Properties predicted by machine learning for known or invented materials:

When a-Si<sub>20.5</sub>Sr<sub>15.2</sub>Ta<sub>2.3</sub>O<sub>62</sub> is calculated with ML-HSE06 (remark: a learned potential made the glass), the predicted electronic band gap taking tail states into account is 5.37 eV.
When MnZn3S4 (P41212) is calculated with ML-r2SCAN, the static dielectric constant κ is 8.6.
We ran ML-HSE06 with spin-orbit coupling where it matters, averaged at 300 K, over all directions on RbTaN<sub>2</sub> (rubidium tantalum nitride) (I-42d) and found that its average effective mass of holes with the HSE06 hybrid functional is 0.95 m0.
When Sr<sub>2</sub>LaSnS<sub>2</sub> (strontium lanthanum tin sulfide) (P-3m1) is calculated with ML-r2SCAN, the modulus of rigidity (G) is 27.8 GPa.